All values below are estimates from a machine-learned model of what the named method would give, not calculations or measurements. Some random noise has been added.

Result for the vacancy-centred PSb3V cluster in germanium, surrogate HSE06 level, total neutral-cluster binding energy: about 5.7 eV.
What does surrogate r2SCAN give for the separation energy per unit area (after relaxation, impurity kept on the side that minimizes the energy) of an overlayer of Bi(0001) on C49-type TiSi2(010) with 13.3 Cl atoms per square nanometre at the buried interface (remark: not checked against measurements)? 0.3 J/m².
Entry for one Li atom in an interstitial position immediately neighbouring the P_Si substitutional defect in SiGe: surrogate HSE06 pair stabilization energy (energy saved by combining two neutral defects into a neutral complex) = 0.15 eV.
In the surrogate HSE06 description of Li occupying one C site directly beside a single O interstitial in diamond (remark: all defects neutral), the pairwise binding energy is 5.9 eV.
Density functional theory with surrogate r2SCAN puts the interface segregation energy (lowest-energy interface site minus semiconductor bulk site) for an extra Na atom between lattice sites at the interface between Au2Ga (relaxed from COD 1510410) and Ge(001) (remark: an idealized interface) at about -1.70 eV.
Surrogate r2SCAN puts the bulk-to-interface segregation energy for Co on Si(001) with a single Ta interstitial at the interface (remark: an idealized interface) at -2.3 eV.
For reference, the surrogate HSE06 defect-pair binding energy for the Bi-on-N substitution adjacent to vanadium at an interstitial site in bulk hexagonal BN (remark: all defects neutral) is 0.2 eV.
Method: surrogate HSE06; property: binding energy (energy released when two neutral defects form a neutral pair); structure: germanium containing Se at a site normally held by Ge and interstitial Cr as nearest neighbours; value: about 0.9 eV.
Estimated minimum segregation energy (interface minus semiconductor interior, at the most favourable site) for an interface between Pb and SiGe(110) containing one H atom in an interstitial position (remark: an idealized interface) (surrogate r2SCAN): -1.7 eV.
For Cl at an interstitial site and the Si-on-O substitution on neighbouring sites in Y2O3, the complex binding energy (sum of the two neutral formation energies minus that of the neutral pair) expected from surrogate HSE06 is about 1.5 eV.
The predicted solute segregation energy (energy with the dopant at its preferred interface site less that with it in the semiconductor) for a single N atom replacing Si at the buried interface of Ti2In5 (relaxed from COD 7222709)-covered Si(111) (remark: an idealized interface), using surrogate r2SCAN, is -3.0 eV.
When substitutional Bi at the interface of amorphous Mg0.8Al0.2O1.1 on Si(001) (remark: an idealized interface; a learned potential made the glass) is treated with surrogate r2SCAN, the interface segregation energy (lowest-energy interface site minus semiconductor bulk site) is -0.5 eV.
Surrogate HSE06 | a defect pair in monolayer WSe2 with a single Si atom replacing W next to one Cl atom adsorbed on the sheet | pair stabilization energy (energy saved by combining two neutral defects into a neutral complex) | 0.6 eV
The surrogate r2SCAN+rVV10 prediction for the relaxed interfacial work of separation of Ni(001) in contact with baddeleyite-type HfO2(001) across an interface containing Ti at an areal density of 5.7 nm^-2 (remark: this method failed a lab check: a work of adhesion's change between two substrates) is 1.96 J/m2.
At the surrogate r2SCAN level, the work of separation after relaxation for a film of Au(111) on Mo-ended Mo2B(001) (CuAl2 structure) with an amount of B equivalent to 2/3 ML at the interface (remark: not checked against measurements) is 1.9 J/m2.
Entry for substitutional Se on the O site directly beside a single Hf interstitial in ZrO2 (remark: all defects neutral): surrogate HSE06 pairwise binding energy = about 0.21 eV.
If you need the best-site segregation energy for a substitutional C atom at the interface of Ge(001) with an overlayer of Y5Si3 (Mn5Si3 type) (remark: an idealized interface), surrogate r2SCAN gives about -1.3 eV.
Question: For rutile-type SnO2(110) coated with Ti(0001), with an amount of Si equivalent to 1/3 ML at the boundary (remark: this method failed a lab check: a work of adhesion's change between two substrates), what is the relaxed work of separation (impurity left on the energetically preferred surface) in surrogate r2SCAN+rVV10? Answer: 4.60 J/m2.
